Properties predicted by machine learning for possibly hypothetical materials (not simulated directly)

[ML-r²SCAN with HSE06 band edges] tetragonal KAcSnO4 (potassium actinium tin oxide) (No. 107), V_K center, under the most favorable growth conditions for the defect (remark: further charges may be stable): defect formation enthalpy with the Fermi energy at midgap = 0.68 eV
[ML-r2SCAN meta-GGA] rhombohedral Hf-Co-Bi-Au compound Hf2Co2BiAu3 (No. 146): unscreened plasma frequency = 2.08 eV
[ML-r²SCAN+rVV10] trigonal TlLiCeCl6 (thallium lithium cerium chloride) (No. 163): effective mass of holes = 1.43 mₑ
[an ML model of a learned potential] a-Ta-Si-Y-O (cation ratio Ta:Si:Y = 47:43:10): density (d) = 4.84 g/cc
[ML-HSE06 hybrid DFT] orthorhombic NaBeIn3O6 (sodium beryllium indium oxide) (No. 33): predicted Eg = 3.28 eV
[ML-r²SCAN, quasi-harmonic to first order] orthorhombic Hg-Ga compound Hg3Ga5 (No. 63): mean linear thermal expansion coefficient at 300 K from r2SCAN = 25.2 ppm/K
[ML-r2SCAN meta-GGA] cubic Mg-Au-Zn compound MgAu4Zn3 (No. 229): predicted Eg = 0.00 eV
[ML-r2SCAN meta-GGA] orthorhombic EuGe2O2Sb2 (No. 25): predicted Eg = 0.00 eV
[ML-r2SCAN meta-GGA] hexagonal Sr-Pt-Al compound SrPtAl9 (No. 194): bulk modulus B0 = 80 GPa
[ML-HSE06 hybrid DFT] Sm12Th3SnSe9O20 (P-1): ion-clamped dielectric constant = 5.38
[ML-r2SCAN meta-GGA] amorphous Ga51Sn35Zn14 oxide (remark: a learned potential made the glass): zero-frequency dielectric constant = 13.2
[ML-r2SCAN meta-GGA] BaMnZn3 (Pm-3m): predicted Eg = 0.00 eV
[ML-r²SCAN+rVV10] cubic Ni4Zn4GeSb3 (No. 215): bulk modulus B0 = 122 GPa
[ML-r2SCAN meta-GGA] amorphous Fe67Ta17Al13Co3 (remark: a learned potential made the glass; the modulus is about 15% above a fully relaxed glass's): elastic modulus (E) = 147 GPa
[ML-r2SCAN meta-GGA] Mg2Er/N-terminated diamond (111) interface: areal energy density of the interface = 3.32 J m-2
[ML-DD-RSH-CAM] monoclinic In3AsP2 (No. 9), Ge_P center (remark: further charges may be stable): ε(1+/0) − Ev = 0.01 eV
[an ML model of the study of adsorption in HSE06+D4 (starting from r²SCAN's structures)] tetragonal BiAgI4 (bismuth silver iodide) (No. 88), (100) slab: E_ads of CO (HSE06+D4) = -0.32 eV
[ML-r²SCAN+rVV10] tetragonal P7TaO20 (No. 85): formation energy = -2.32 eV per atom
[ML-r²SCAN with hybrid band edges] La0.5Ti0.5O1.5N0.17/gallium nitride interface (remark: a learned potential made the glass; this method failed a lab check): conduction-edge offset (La0.5Ti0.5O1.5N0.17 relative to GaN) = 1.19 eV
[ML-HSE06 hybrid DFT] monoclinic CaCrO4 (calcium chromium oxide) (No. 14): ion-clamped dielectric constant = 3.40
[an ML model of a dielectric-dependent hybrid+SOC] Ba0.5Sr0.5Ti0.5Ge0.5O3/Sr0.5Ca0.5Hf0.5Sn0.5O3 interface on a (001) KTaO3 substrate (remark: this method failed a lab check): VBO (Ba0.5Sr0.5Ti0.5Ge0.5O3 − Sr0.5Ca0.5Hf0.5Sn0.5O3) = 0.85 eV
[ML-r2SCAN meta-GGA] rhombohedral K3VO3Se(11-20) surface (No. 161), from the bulk band edges: ionization potential = 4.04 eV
[ML-r²SCAN+rVV10] gallium-silicon amorphous alloy (63 at.% Ga and 37 at.% Si) (remark: a learned potential made the glass): mass per unit volume = 4.84 g/cc
[ML-r2SCAN meta-GGA] HfPtGe (F-43m), Hf and Pt on each other's sites, charge: 0: energy cost of swapping two nearby atoms = 6.71 eV
[ML-r2SCAN meta-GGA] tetragonal Cr-Ni-Os-Pd compound Cr2Ni12Os3Pd (No. 111) (remark: without LO-TO splitting): maximum zone-center phonon frequency (no LO-TO splitting) = 310 cm-1
[ML-r²SCAN with HSE06 band edges] LaAlO3 (Cmcm), Mg on Al's site, in the growth that favours it most (remark: further charges may be stable): defect formation enthalpy with the Fermi energy at midgap = 0.27 eV
[ML-r2SCAN meta-GGA] Nb5Mn4Ga (P3m1): formation energy = -0.04 eV per atom
[ML-r2SCAN meta-GGA] titanium nitride/silicon (111) interface, with W segregated at the interface: areal energy density of the interface = 1.60 J m-2
[ML-r²SCAN+rVV10] cobalt aluminide (110) coating on gallium nitride (11−20) (wurtzite type) (remark: this method failed a lab check): ideal work of separation = 2.13 J m-2
[ML-r²SCAN+rVV10] monoclinic ScNb3S2IBr7 (No. 10): bulk modulus B0 = 26.7 GPa
[ML-r2SCAN meta-GGA] amorphous Sb30Ge27P24In19 oxide (remark: a learned potential made the glass): zero-frequency dielectric constant = 9.9
[ML-r2SCAN meta-GGA] monoclinic ScHfNiSi2 (scandium hafnium nickel silicide) (No. 12): bulk modulus B0 = 148 GPa